Rough figures, taken from calculations and perturbed at random.

System: the Al-Si pair ($\mathrm{Al_{B}}$–$\mathrm{Si_{B}}$) in h-boron nitride (P6$_3$/mmc); functional: approximate DFT-HSE06; binding energy (positive if they attract) (between neutral defects): about 0.40 eV.
Approximate LDA (Quantum ESPRESSO, on a learned potential's structure) puts the segregation energy per defect for the molybdenum Σ5(310) boundary with an interstitial sulfur impurity at site #3 at about -2.32 eV.
Estimated valence offset (film less substrate) for the wolframite InNbO$_4$(010)/orthorhombic BaI$_2$(101) interface (approximate r²SCAN+rVV10 with HSE06 band edges): -0.63 eV.
What does approximate r²SCAN+rVV10 with HSE06 band edges give for the hole barrier from the lower sheet into the upper of 1L-CdI$_2$/1L-GaS (remark: this method failed a lab check: barrier for holes)? -0.02 eV.
Approximate DFT-HSE06 predicts the binding energy (positive if they attract) (C_O(-2) + Ta_Hf(-1) → C_O–Ta_Hf(-3)) for the C-Ta pair ($\mathrm{C_{O}}$–$\mathrm{Ta_{Hf}}$) in hafnium zirconate (HfZrO$_4$) (Pc, ordered alloy phase) to be 0.66 eV.
Approximate DFT-r2SCAN puts the transition level above valence band (+1/0) for the Ga-Si pair ($\mathrm{Ga_{Zr}}$–$\mathrm{Si_{Zr}}$) in monoclinic zirconium oxide (P2$_1$/c) (remark: the host may rearrange around Ga_Zr–Si_Zr(+1)) at about -0.1 eV.
At the approximate DFT-HSE06 level, the metastable transition level below conduction band (-1/-2) for the F-H pair ($\mathrm{F_{O}}$–$\mathrm{H_{i}}$) in monoclinic hafnium dioxide (P2$_1$/c) is about 0.39 eV.
The short answer is that the approximate DFT-r2SCAN free energy of segregation to grain boundaries for Sc-doped Mo at 500 K is about -0.6 eV.
Going by approximate r²SCAN with HSE06 band edges, the hole barrier for Si(001) covered by TiSi, with interfacial Al (remark: this method failed its lab check) should be 0.06 eV.
If you need the segregation energy (from the interior of Si) for F_i at the Ge/Si(110) heterointerface (1.59 x 10^14 cm^-2), approximate DFT-r2SCAN gives about 0.07 eV.
The metastable transition level above valence band (-2/-3) that approximate PBE0 assigns to the Ge-H pair ($\mathrm{Ge_{Y}}$–$\mathrm{H_{i}}$) in bixbyite yttrium(III) oxide is about 6.07 eV.
